What's the ML-estimated volume per atom of monoclinic Tl2Al2S7 (C2/c)? It's 24 Å³.

What's the ML-estimated volume per atom of PtMgSb? It's 20 Å³.

What's the ML-estimated volume per atom of ordered Mg0.8Cd0.2Te? It's 34 Å³.

What's the ML-estimated volume per atom of CsPO2? It's 22 Å³.